Task: estimate the ML-r2SCAN result for AlNiZn<sub>2</sub> [Fm-3m].
Answer: lowest plasmon 15 eV

Q: What does ML-r2SCAN give for Al<sub>3</sub>Ru<sub>4</sub>Zr [P4/mmm]?
A: The lowest plasmon is 21 eV.

Task: estimate the ML-r2SCAN result for GaRhHf<sub>4</sub> [P4/nbm].
Answer: lowest plasmon 16 eV

Task: estimate the ML-r2SCAN result for Ti<sub>5</sub>TaSiGe<sub>2</sub>AsN [P1].
Answer: lowest plasmon 19 eV

Task: estimate the ML-r2SCAN result for BiAg<sub>4</sub>Ca [F-43m].
Answer: lowest plasmon 9 eV

Task: estimate the ML-r2SCAN result for GaCoSc<sub>3</sub> [Fmmm].
Answer: lowest plasmon 14 eV

Task: estimate the ML-r2SCAN result for Fe<sub>3</sub>Zr<sub>9</sub>C<sub>2</sub>N [Cmcm].
Answer: lowest plasmon 17 eV

Task: estimate the ML-r2SCAN result for Zn2In2Ga [P4/mbm].
Answer: lowest plasmon 12 eV

Task: estimate the ML-r2SCAN result for AlCu<sub>3</sub>Fe<sub>2</sub> [Cmmm].
Answer: lowest plasmon 16 eV

Q: What does ML-r2SCAN give for Al<sub>8</sub>MgY<sub>3</sub> [R3m]?
A: The lowest plasmon is 14 eV.

Q: What does ML-r2SCAN give for NiCu<sub>3</sub>AlCa [Immm]?
A: The lowest plasmon is 12 eV.

Q: What does ML-r2SCAN give for Ga<sub>2</sub>RuMn [Fm-3m]?
A: The lowest plasmon is 18 eV.